Machine-learning estimates, not calculations

## cubic Laves phase HfMo₂(100)/tetragonal zirconia(100) junction
surrogate r2SCAN+rVV10 results
remark: this method failed a lab check: work of separation
work of separation: 2.51 J/m^2

## Fd-3m LaPt2(110) on P42/mnm TaO2(100)
surrogate r2SCAN+rVV10 results
work of separation: 1.81 J/m^2

## tetragonal manganese dioxide (100)/tetragonal cadmium tin phosphide (110) junction
surrogate r2SCAN+rVV10 results
work of separation: 1.21 J/m^2

## cubic PdCu₃(100)/orthorhombic Ag₂BaSnSe₄(001) junction
surrogate r2SCAN+rVV10 results
remark: this method failed a lab check: work of separation
work of separation: 1.62 J/m^2

## Cmcm HfSi2(010) on P-3m1 Ta2C(0001)
surrogate r2SCAN+rVV10 results
work of separation: 5.16 J/m^2

## rhombohedral Ba₂NF(101̄4)/cubic rubidium germanium iodide (110) junction
surrogate r2SCAN+rVV10 results
work of separation: 0.36 J/m^2

## rhombohedral PdCoO₂(0001)/hexagonal hafnium(0001) junction
surrogate r2SCAN+rVV10 results
work of separation: 6.2 J/m^2

## P-4m2 Si3Ge(110) [diamond structure (100)] on C2221 Y3TaO7(010)
surrogate r2SCAN+rVV10 results
work of separation: 1.16 J/m^2

## cubic lithium chloride (100)/rhombohedral nickel chloride (0001) junction
surrogate r2SCAN+rVV10 results
work of separation: 0.22 J/m^2

## orthorhombic strontium metavanadate (100)/orthorhombic copper antimony disulfide (001) junction
surrogate r2SCAN+rVV10 results
work of separation: 0.39 J/m^2

## NaCl-type terbium monotelluride (100)/orthorhombic scandium monogermanide (111) junction
surrogate r2SCAN+rVV10 results
work of separation: 1.04 J/m^2

## orthorhombic vanadium monoboride (010)/tetragonal dizirconium silicide (001) junction
surrogate r2SCAN+rVV10 results
work of separation: 4.89 J/m^2

## orthorhombic chrome carbide (001)/hexagonal neodymium oxide (0001) junction
surrogate r2SCAN+rVV10 results
remark: this method failed a lab check: work of separation
work of separation: 1.93 J/m^2

## tetragonal zinc fluoride (100)/layered lithium niobite (0001) junction
surrogate r2SCAN+rVV10 results
work of separation: 0.77 J/m^2

## tetragonal CoPt(001)/cubic sodium chloride (110) junction
surrogate r2SCAN+rVV10 results
remark: this method failed a lab check: work of separation
work of separation: 0.78 J/m^2

## rhombohedral germanium telluride (112̄0)/orthorhombic germanium monosulfide (001) junction
surrogate r2SCAN+rVV10 results
work of separation: 0.34 J/m^2

## hexagonal zirconium(101̄1)/tetragonal KAgO(101) junction
surrogate r2SCAN+rVV10 results
remark: this method failed a lab check: work of separation
work of separation: 2.23 J/m^2

## lead(001) deposited on strontium molybdate(IV) (110)
surrogate r2SCAN+rVV10 results
remark: this method has passed no lab check, and failed one on pairs that react
work of separation: 0.67 J/m^2

## A15 Nb₃Au(100)/rhombohedral RbSmO₂(101̄4) junction
surrogate r2SCAN+rVV10 results
remark: this method failed a lab check: work of separation
work of separation: 1.62 J/m^2

## silver(111) deposited on Zr-ended strontium zirconate (010)
surrogate r2SCAN+rVV10 results
remark: this method failed a lab check: a work of adhesion's change between two substrates
work of separation: 0.89 J/m^2

## rock-salt gadolinium antimonide (100)/monoclinic titanium trisulfide (101̄) junction
surrogate r2SCAN+rVV10 results
remark: this method failed a lab check: work of separation
work of separation: 1.34 J/m^2

## orthorhombic CsS(010)/hexagonal gallium(II) sulfide (0001) junction
surrogate r2SCAN+rVV10 results
work of separation: 0.22 J/m^2

## orthorhombic dicobalt silicide (100)/cubic Laves phase YNi₂(100) junction
surrogate r2SCAN+rVV10 results
work of separation: 3.88 J/m^2

## γ′-Cu₃Al(100)/tetragonal hafnium oxide (100) junction
surrogate r2SCAN+rVV10 results
remark: this method failed a lab check: work of separation
work of separation: 1.34 J/m^2